These calculated values have been blurred a little, so none is exact.

For a W₀.₅Mo₀.₅Se₂/GaS van der Waals heterostructure, the approximate r2SCAN+rVV10 with HSE06 band edges barrier height for electrons going from GaS to Mo₀.₅W₀.₅Se₂ is 0.09 eV.
We consider a MgBr₂/HfS₂ van der Waals heterostructure, for which the approximate r2SCAN+rVV10 with HSE06 band edges barrier height for electrons going from HfS₂ to MgBr₂ is 2.9 eV.
Approximate r2SCAN+rVV10 with HSE06 band edges | a ZrNBr/WSi₂N₄ van der Waals heterostructure | barrier height for electrons going from WSi₂N₄ to ZrNBr | about -1.6 eV
Q: What is the approximate r2SCAN+rVV10 with HSE06 band edges barrier height for electrons going from MoTeSe to HfSeS for HfSeS on MoTeSe? A: -0.86 eV.
Applied to a GeS/PtSe₂ van der Waals heterostructure, approximate r2SCAN+rVV10 with HSE06 band edges gives the barrier height for electrons going from PtSe₂ to GeS as 1.13 eV.
The short answer is that the approximate r2SCAN+rVV10 with HSE06 band edges barrier height for electrons going from SnS₂ to SnSe₂ for SnSe2 on SnS2 is about -0.29 eV.
